Machine-learning estimates, not calculations

formula  method  remark  W_sep [J m⁻²]
Fm3̄m Rh (110) deposited on Fm3̄m PbTe (111)  ML-r2SCAN+rVV10  this method failed a lab check: work of separation  2.1
P-3m1 Ni2In3(01-11) on Im-3m K(111)  ML-r2SCAN+rVV10  -  1